{"compound": "amorphous SiO₂/HfO₂ stack with an oxide layer whose cations are 50% magnesium and 50% thulium", "method": "ML-r²SCAN", "remark": "a learned potential made the glass; this method failed a lab check; the HfO2 is largely crystalline", "threshold voltage shift ΔV_th [V]": -0.29}
{"compound": "amorphous SiO₂/HfO₂ stack with an oxide layer whose cations are 75% germanium and 25% titanium", "method": "ML-r²SCAN", "remark": "a learned potential made the glass; this method failed a lab check; the HfO2 is largely crystalline", "threshold voltage shift ΔV_th [V]": -0.07}
{"compound": "amorphous SiO₂/HfO₂ stack with an oxide layer whose cations are 50% cerium and 50% tungsten", "method": "ML-r²SCAN", "remark": "a learned potential made the glass; this method failed a lab check; the HfO2 is largely crystalline", "threshold voltage shift ΔV_th [V]": -0.47}
{"compound": "amorphous SiO2/HfO2 with an oxide layer of 75% P and 25% Ta", "method": "ML-r²SCAN", "remark": "a learned potential made the glass; this method failed a lab check; the HfO2 is largely crystalline", "threshold voltage shift ΔV_th [V]": -0.52}
{"compound": "amorphous SiO₂/HfO₂ stack with an oxide layer whose cations are 75% lithium and 25% lanthanum", "method": "ML-r²SCAN", "remark": "a learned potential made the glass; this method failed a lab check; the HfO2 is largely crystalline", "threshold voltage shift ΔV_th [V]": -0.84}
{"compound": "amorphous SiO₂/HfO₂ stack with an oxide layer whose cations are 75% zirconium and 25% dysprosium", "method": "ML-r²SCAN", "remark": "a learned potential made the glass; this method failed a lab check; the HfO2 is largely crystalline", "threshold voltage shift ΔV_th [V]": -0.16}
{"compound": "amorphous SiO₂/HfO₂ stack with an oxide layer whose cations are 75% beryllium and 25% europium", "method": "ML-r²SCAN", "remark": "a learned potential made the glass; this method failed a lab check; the HfO2 is largely crystalline", "threshold voltage shift ΔV_th [V]": -0.06}
{"compound": "amorphous SiO₂/HfO₂ stack with an oxide layer whose cations are 75% beryllium and 25% tungsten", "method": "ML-r²SCAN", "remark": "a learned potential made the glass; this method failed a lab check; the HfO2 is largely crystalline", "threshold voltage shift ΔV_th [V]": 0.10}
{"compound": "amorphous SiO₂/HfO₂ stack with an oxide layer whose cations are 75% gadolinium and 25% gallium", "method": "ML-r²SCAN", "remark": "a learned potential made the glass; this method failed a lab check; the HfO2 is largely crystalline", "threshold voltage shift ΔV_th [V]": -0.35}
{"compound": "amorphous SiO₂/HfO₂ gate stack with 10.9×10¹⁴ cations/cm² in its TbO_x dipole layer", "method": "ML-r²SCAN", "remark": "a learned potential made the glass; this method failed a lab check; the HfO2 is largely crystalline", "threshold voltage shift ΔV_th [V]": -0.41}
{"compound": "amorphous SiO₂/HfO₂ stack with an oxide layer whose cations are 75% polonium and 25% yttrium", "method": "ML-r²SCAN", "remark": "a learned potential made the glass; this method failed a lab check; the HfO2 is largely crystalline", "threshold voltage shift ΔV_th [V]": -0.78}
{"compound": "amorphous SiO₂/HfO₂ stack with an oxide layer whose cations are 50% barium and 50% gallium", "method": "ML-r²SCAN", "remark": "a learned potential made the glass; this method failed a lab check; the HfO2 is largely crystalline", "threshold voltage shift ΔV_th [V]": -0.75}
{"compound": "amorphous SiO₂/HfO₂ stack with an oxide layer whose cations are 75% magnesium and 25% yttrium", "method": "ML-r²SCAN", "remark": "a learned potential made the glass; this method failed a lab check; the HfO2 is largely crystalline", "threshold voltage shift ΔV_th [V]": -0.37}
{"compound": "amorphous SiO₂/HfO₂ stack with an oxide layer whose cations are 75% actinium and 25% thallium", "method": "ML-r²SCAN", "remark": "a learned potential made the glass; this method failed a lab check; the HfO2 is largely crystalline", "threshold voltage shift ΔV_th [V]": -0.78}
{"compound": "amorphous SiO₂/HfO₂ stack with an oxide layer whose cations are 50% uranium and 50% sodium", "method": "ML-r²SCAN", "remark": "a learned potential made the glass; this method failed a lab check; the HfO2 is largely crystalline", "threshold voltage shift ΔV_th [V]": -0.83}
{"compound": "amorphous SiO₂/HfO₂ stack with an oxide layer whose cations are 50% beryllium and 50% tellurium", "method": "ML-r²SCAN", "remark": "a learned potential made the glass; this method failed a lab check; the HfO2 is largely crystalline", "threshold voltage shift ΔV_th [V]": -0.42}
{"compound": "amorphous SiO₂/HfO₂ stack with an oxide layer whose cations are 50% gadolinium and 50% titanium", "method": "ML-r²SCAN", "remark": "a learned potential made the glass; this method failed a lab check; the HfO2 is largely crystalline", "threshold voltage shift ΔV_th [V]": -0.22}
{"compound": "amorphous SiO₂/HfO₂ stack with an oxide layer whose cations are 75% tantalum and 25% aluminum", "method": "ML-r²SCAN", "remark": "a learned potential made the glass; this method failed a lab check; the HfO2 is largely crystalline", "threshold voltage shift ΔV_th [V]": -0.03}
{"compound": "amorphous SiO2/HfO2 with an oxide layer of 75% Po and 25% C", "method": "ML-r²SCAN", "remark": "a learned potential made the glass; this method failed a lab check; the HfO2 is largely crystalline", "threshold voltage shift ΔV_th [V]": -0.96}
{"compound": "amorphous SiO₂/HfO₂ stack with an oxide layer whose cations are 50% beryllium and 50% niobium", "method": "ML-r²SCAN", "remark": "a learned potential made the glass; this method failed a lab check; the HfO2 is largely crystalline", "threshold voltage shift ΔV_th [V]": -0.03}
{"compound": "amorphous SiO₂/HfO₂ stack with an oxide layer whose cations are 75% carbon and 25% indium", "method": "ML-r²SCAN", "remark": "a learned potential made the glass; this method failed a lab check; the HfO2 is largely crystalline", "threshold voltage shift ΔV_th [V]": -0.44}
{"compound": "amorphous SiO2/HfO2 with an oxide layer of Mo, at 10.9×10¹⁴ cations/cm²", "method": "ML-r²SCAN", "remark": "a learned potential made the glass; this method failed a lab check; the HfO2 is largely crystalline", "threshold voltage shift ΔV_th [V]": -0.25}
{"compound": "amorphous SiO₂/HfO₂ stack with an oxide layer whose cations are 50% niobium and 50% cerium", "method": "ML-r²SCAN", "remark": "a learned potential made the glass; this method failed a lab check; the HfO2 is largely crystalline", "threshold voltage shift ΔV_th [V]": -0.43}
{"compound": "amorphous SiO₂/HfO₂ gate stack with 10.9×10¹⁴ cations/cm² in its InO_x dipole layer", "method": "ML-r²SCAN", "remark": "a learned potential made the glass; this method failed a lab check; the HfO2 is largely crystalline", "threshold voltage shift ΔV_th [V]": -0.17}
{"compound": "amorphous SiO2/HfO2 with an oxide layer of 50% Sr and 50% Yb, at 3.6×10¹⁴ cations/cm²", "method": "ML-r²SCAN", "remark": "a learned potential made the glass; this method failed a lab check; the HfO2 is largely crystalline", "threshold voltage shift ΔV_th [V]": -0.76}
{"compound": "amorphous SiO2/HfO2 with an oxide layer of 75% Be and 25% P", "method": "ML-r²SCAN", "remark": "a learned potential made the glass; this method failed a lab check; the HfO2 is largely crystalline", "threshold voltage shift ΔV_th [V]": 0.02}
{"compound": "amorphous SiO₂/HfO₂ stack with an oxide layer whose cations are 75% lanthanum and 25% lutetium", "method": "ML-r²SCAN", "remark": "a learned potential made the glass; this method failed a lab check; the HfO2 is largely crystalline", "threshold voltage shift ΔV_th [V]": -0.54}
{"compound": "amorphous SiO₂/HfO₂ stack with an oxide layer whose cations are 75% carbon and 25% silver", "method": "ML-r²SCAN", "remark": "a learned potential made the glass; this method failed a lab check; the HfO2 is largely crystalline", "threshold voltage shift ΔV_th [V]": -0.99}
{"compound": "amorphous SiO₂/HfO₂ stack with an oxide layer whose cations are 75% niobium and 25% sodium", "method": "ML-r²SCAN", "remark": "a learned potential made the glass; this method failed a lab check; the HfO2 is largely crystalline", "threshold voltage shift ΔV_th [V]": -0.65}
{"compound": "amorphous SiO₂/HfO₂ gate stack with 10.9×10¹⁴ cations/cm² in its GeO_x dipole layer", "method": "ML-r²SCAN", "remark": "a learned potential made the glass; this method failed a lab check; the HfO2 is largely crystalline", "threshold voltage shift ΔV_th [V]": -0.06}
{"compound": "amorphous SiO₂/HfO₂ stack with an oxide layer whose cations are 75% phosphorus and 25% boron", "method": "ML-r²SCAN", "remark": "a learned potential made the glass; this method failed a lab check; the HfO2 is largely crystalline", "threshold voltage shift ΔV_th [V]": -0.43}
{"compound": "amorphous SiO2/HfO2 with an oxide layer of 75% Ti and 25% Mg", "method": "ML-r²SCAN", "remark": "a learned potential made the glass; this method failed a lab check; the HfO2 is largely crystalline", "threshold voltage shift ΔV_th [V]": -0.13}